Rough figures, taken from calculations and perturbed at random

{"formula": "HfZrO4", "sg": "Pc", "case": "nearest-neighbour configuration of a single C atom replacing O and the W-on-Hf substitution, an ordered alloy", "xc": "approximate HSE06", "remark": "some electrons of C_O–W_Hf(-4) may be the host's own", "fixed-charge binding energy for C_O(-2) + W_Hf(-2) → C_O–W_Hf(-4) [eV]": 0.1}
{"formula": "α-Al2O3", "case": "N_O substitutional defect with Zr at a site normally held by Al as its nearest neighbour", "xc": "approximate HSE06", "complex binding energy, N_O(-1) + Zr_Al(+1) → N_O–Zr_Al(0) [eV]": 1.27}
{"formula": "monoclinic HfO2", "case": "Sn on Hf's site next to interstitial N", "xc": "approximate HSE06", "remark": "N_i can rearrange into a lower defect", "pair binding energy for a Fermi level at mid-gap [eV]": 0.55}
{"formula": "hexagonal La2O3", "sg": "P-3m1", "case": "nearest-neighbor pair of Al in place of one La atom and an Al_La substitution", "xc": "approximate HSE06", "pair binding energy (Al_La(0) + Al_La(+1) → Al_La–Al_La(+1)) [eV]": 0.43}
{"formula": "monoclinic ZrO2", "sg": "P21/c", "case": "substitutional Sc on the Zr site directly beside Ti on the Zr sublattice", "xc": "approximate HSE06", "pair binding energy for a Fermi level at mid-gap [eV]": 0.36}
{"formula": "monoclinic Ga2O3", "case": "single C atom replacing O and one Li atom in an interstitial position on neighbouring sites", "xc": "approximate HSE06", "energy released by the reaction C_O(0) + Li_i(+1) → C_O–Li_i(+1) [eV]": 0.74}
{"formula": "4H-SiC", "sg": "P63mc", "case": "P_Si-V_C pair", "xc": "approximate HSE06", "binding energy (positive if they attract) (P_Si(+1) + v_C(+1) → P_Si–v_C(+2)) [eV]": 0.26}
{"formula": "wurtzite AlN", "case": "Be_Al-Ti_Al pair", "xc": "approximate HSE06", "binding energy of the complex formed via Be_Al(0) + Ti_Al(+1) → Be_Al–Ti_Al(+1) [eV]": -0.08}